According to ML-r²SCAN+rVV10 with HSE06 band edges, the tetragonal Si3Ge (112) [diamond structure (110)]/cubic Si (100) interface has a valence band offset of Si3Ge with respect to Si of 0.2 eV.
At the ML-r²SCAN with HSE06 band edges level, Mn on Nb's site in Ca2LaNbO6 (space group Pc) (remark: further charges may be stable) shows an acceptor ionization energy (0/-1) of 1.3 eV.
At the ML-DFT-r2SCAN level, the (100) SbAs3N4 surface (space group Pnma) shows an ionization potential (IP) of 5.2 eV.
According to ML-DFT-r2SCAN, PdK2Si5S12 (space group P4/nbm) has an estimated bandgap of 1.9 eV.